{"formula": "Sc4PtSn10", "sg": "R-3m", "xc": "ML-r2SCAN meta-GGA", "resistivity–mean free path product along the worst axis [×10⁻¹⁶ Ω m²]": 34.7}
{"formula": "Mg₂Ag₂Zn", "sg": "C2/m", "xc": "ML-r2SCAN meta-GGA", "resistivity–mean free path product along the worst axis [×10⁻¹⁶ Ω m²]": 12.5}
{"formula": "BaInZn", "sg": "I4mm", "xc": "ML-r2SCAN meta-GGA", "resistivity–mean free path product along the worst axis [×10⁻¹⁶ Ω m²]": 27.4}
{"formula": "Co₂TiZn", "sg": "P4/mmm", "xc": "ML-r2SCAN meta-GGA", "resistivity–mean free path product along the worst axis [×10⁻¹⁶ Ω m²]": 53}
{"formula": "Ba₂PtAl₇", "sg": "P-4m2", "xc": "ML-r2SCAN meta-GGA", "resistivity–mean free path product along the worst axis [×10⁻¹⁶ Ω m²]": 36.8}
{"formula": "Ge₂NiIn", "sg": "R3m", "xc": "ML-r2SCAN meta-GGA", "resistivity–mean free path product along the worst axis [×10⁻¹⁶ Ω m²]": 15.9}
{"formula": "Pt₆Au₅Pd", "sg": "Immm", "xc": "ML-r2SCAN meta-GGA", "resistivity–mean free path product along the worst axis [×10⁻¹⁶ Ω m²]": 9.5}
{"formula": "Nb₁₀As₆C", "sg": "P-31m", "xc": "ML-r2SCAN meta-GGA", "resistivity–mean free path product along the worst axis [×10⁻¹⁶ Ω m²]": 24.8}